Surrogate-model predictions (not calculations):

ML-r2SCAN+rVV10 with HSE06 band edges predicts that Pnma NaMgF3(001) on P4/nmm Bi2OS2(001), fit 2 has a valence offset (film less substrate) of -4.92 eV.
ML-r2SCAN+rVV10 with HSE06 band edges gives Fm-3m PbSe(100) on Pm-3m TlCl(100) a valence offset (film less substrate) of 1.05 eV.
ML-r2SCAN+rVV10 with HSE06 band edges predicts that the tetragonal Bi₂O₂Se (103)/cubic InAs (100) heterointerface has a valence offset (film less substrate) of -0.99 eV.
ML-r2SCAN+rVV10 with HSE06 band edges gives the hexagonal SrP (10-10)/monoclinic SrNb₂O₆ (010) heterointerface a valence offset (film less substrate) of 3.88 eV.
ML-r2SCAN+rVV10 with HSE06 band edges predicts that the orthorhombic PbBi₂S₄ (001)/hexagonal WSe₂ (0001) heterointerface has a valence offset (film less substrate) of -0.84 eV.
ML-r2SCAN+rVV10 with HSE06 band edges gives P63/mmc SrAgP(10-10) on I-42d CuInS2(110) a valence offset (film less substrate) of 0.98 eV.
ML-r2SCAN+rVV10 with HSE06 band edges predicts that the cubic SrTiO₃ (100)/cubic CdTe (110) heterointerface has a valence offset (film less substrate) of -2.16 eV.
ML-r2SCAN+rVV10 with HSE06 band edges gives the cubic KBr (100)/cubic ZnGa₂O₄ (100) heterointerface a valence offset (film less substrate) of 0.73 eV.
ML-r2SCAN+rVV10 with HSE06 band edges predicts that the rhombohedral GeTe (11-20)/tetragonal LaOF (100) heterointerface has a valence offset (film less substrate) of 3.04 eV.
ML-r2SCAN+rVV10 with HSE06 band edges gives the rhombohedral RbDyS₂ (0001)/orthorhombic BaTiO₃ (010) heterointerface (remark: 4f levels left out) a valence offset (film less substrate) of 3.06 eV.
ML-r2SCAN+rVV10 with HSE06 band edges gives P63/mmc BN(0001) on Pmc21 ScAlN2(100) [wurtzite (11-20)] a valence offset (film less substrate) of -1.60 eV.
ML-r2SCAN+rVV10 with HSE06 band edges predicts that the cubic MgS (100)/trigonal La₂O₃ (0001) heterointerface has a valence offset (film less substrate) of 1.02 eV.
ML-r2SCAN+rVV10 with HSE06 band edges gives the triclinic Nb₂Se₉ (010)/hexagonal InN (0001)A heterointerface a valence offset (film less substrate) of 0.89 eV.
ML-r2SCAN+rVV10 with HSE06 band edges gives P-4m2 InGaAs2(001) [zincblende (100)] on I-4 ZnGa2Te4(001), fit 2 a valence offset (film less substrate) of 0.44 eV.
ML-r2SCAN+rVV10 with HSE06 band edges gives the tetragonal CsAuCl₃ (112)/triclinic HfZrO₄ (001) [baddeleyite (001)] heterointerface a valence offset (film less substrate) of 1.16 eV.
ML-r2SCAN+rVV10 with HSE06 band edges predicts that the cubic SrS (100)/tetragonal SrMoO₄ (001) heterointerface has a valence offset (film less substrate) of 2.80 eV.
ML-r2SCAN+rVV10 with HSE06 band edges predicts that the cubic Bi₄Ge₃O₁₂ (100)/cubic BaO (100) heterointerface has a valence offset (film less substrate) of -1.49 eV.
ML-r2SCAN+rVV10 with HSE06 band edges gives the orthorhombic LaRhO₃ (001)/cubic RbI (110) heterointerface, coincidence cell 2 a valence offset (film less substrate) of 1.46 eV.
ML-r2SCAN+rVV10 with HSE06 band edges gives the orthorhombic GeS (001)/rhombohedral BaGeF₆ (10-10) heterointerface a valence offset (film less substrate) of 5.56 eV.
ML-r2SCAN+rVV10 with HSE06 band edges predicts that the orthorhombic GeF₂ (100)/tetragonal ZnGeAs₂ (101) heterointerface has a valence offset (film less substrate) of -2.22 eV.
ML-r2SCAN+rVV10 with HSE06 band edges predicts that the trigonal SnS₂ (0001)/orthorhombic CaH₂ (001) heterointerface has a valence offset (film less substrate) of -1.29 eV.
ML-r2SCAN+rVV10 with HSE06 band edges gives the hexagonal MoSe₂ (0001)/orthorhombic Bi₂GeO₅ (110) heterointerface a valence offset (film less substrate) of 0.77 eV.
ML-r2SCAN+rVV10 with HSE06 band edges predicts that C2/m Lu2Si2O7(010) on P63mc CdS(10-10) has a valence offset (film less substrate) of -1.48 eV.
ML-r2SCAN+rVV10 with HSE06 band edges predicts that the tetragonal AlGaAs₂ (100) [zincblende (110)]/orthorhombic Zn₂SnO₄ (010) [spinel (110)] heterointerface has a valence offset (film less substrate) of 2.20 eV.